# Neural-network predictions for materials that may not exist

Q: What does ML-r²SCAN+rVV10 with HSE06 band edges give for Re(0001)/YAlO3(100) (orthorhombic perovskite type)?
A: The n-SBH is 3.21 eV.

Task: estimate the ML-r²SCAN result for KLiTeO3·2H2O in P1.
Answer: hole eff. mass 5.1 m_e

Task: estimate the ML-r²SCAN+rVV10 result for C20H14N6PdPo4 in P-1.
Answer: electron effective mass m* 2.16 m_e

Task: estimate the ML-r²SCAN+rVV10 with HSE06 band edges result for the ZrS2(0001) [P-3m1]/RbTmS2(10-11) [R-3m] interface (remark: 4f levels left out).
Answer: hole barrier from ZrS2 into RbTmS2 -0.76 eV

Task: estimate the ML-r²SCAN result for In2Cd7 in P-3m1.
Answer: shear modulus μ 8.6 GPa

Task: estimate the ML-r²SCAN result for Hf2Au2Sn in P42/mnm.
Answer: enthalpy of formation -0.45 eV/atom

Q: What does ML-r²SCAN+rVV10 give for KV3O6(SeO3)2 in P63?
A: The hole eff. mass is 5.4 m_e.

Q: What does ML-r²SCAN give for Li-doped Rh at 650 K?
A: The grain-boundary segregation free energy ΔG_seg is -0.27 eV.

Q: What does ML-r²SCAN+rVV10 give for AlSCl in C2/m?
A: The electron effective mass m* is 0.57 m_e.

Task: estimate the ML-r²SCAN with HSE06 band edges result for Ca2N on Si(110) (remark: this method failed a lab check).
Answer: n-SBH 0.57 eV

Q: What does ML-r²SCAN give for Ru6GeSi in Fm-3m?
A: The shear modulus μ is 117 GPa.

Q: What does ML-r²SCAN+rVV10 with HSE06 band edges give for the KMnF3(100) [Pm-3m]/BiGaO3(001) [Pcca] interface?
A: The hole barrier from KMnF3 into BiGaO3 is 0.27 eV.

Q: What does ML-r²SCAN+rVV10 give for monolayer SnSe on TiN(100)?
A: The unrelaxed work of separation W_sep is 0.79 J/m².

Q: What does ML-r²SCAN+rVV10 with HSE06 band edges give for the Cu3AsS4(110) [Pmn21]/Al2O3(0001) [R-3c] interface?
A: The hole barrier from Cu3AsS4 into Al2O3 is 2.01 eV.

Task: estimate the ML-r²SCAN result for Mo12CoGe3 in Pmmm.
Answer: predicted bandgap energy 0.00 eV

Task: estimate the ML-r²SCAN+rVV10 result for Sr3SbBO3 in P63/mmc.
Answer: directionally averaged lattice thermal conductivity κl at room temperature for a monoisotopic composition (Peierls–Boltzmann equation, r2SCAN) 3.19 W/m·K